Crystal	Symmetry	System	Functional	Remark	(0/1+) CTL above the VBM [eV]
rhombohedral Cu3YS3	No. 148	Y_{i} center	ML-r2SCAN+rVV10 with HSE06 band edges	further charges may be stable	2.03
SrHfN2	R-3m	interstitial H	ML-DD-RSH-CAM	further charges may be stable	1.27
Mg2BrCl3	R-3m	Mn on Mg's site	ML-HSE06	further charges may be stable	0.99
monoclinic Ta3LiO8	No. 15	W_{Ta} center	ML-HSE06	further charges may be stable	3.83
trigonal zinc titanium nitride (ZnTiN2)	No. 156	Vac_{N} center	ML-DD-RSH-CAM	further charges may be stable	2.07
monoclinic nickel metaphosphate (NiP2O6)	No. 15	Cl_{O} center	ML-HSE06	further charges may be stable	4.09
orthorhombic Bi2Ra2O7	No. 74	Y_{Bi} center	ML-HSE06	further charges may be stable	0.61
monoclinic ordered AgInTe1.5S0.5	No. 5	Li_{i} center	ML-HSE06	further charges may be stable	1.07
tetragonal Hg2Mg4GeP8	No. 137	H_{i} center	ML-HSE06	further charges may be stable	1.30
GaSb	F-43m	Te on Sb's site	ML-r2SCAN+rVV10 with HSE06 band edges	further charges may be stable	0.85
triclinic CaGe2O5	-	Li_{Ca} center	ML-r2SCAN with HSE06 band edges	further charges may be stable	0.40
rhombohedral SrC2O2Nb2	No. 161	Vac_{O} center	ML-HSE06	further charges may be stable	1.11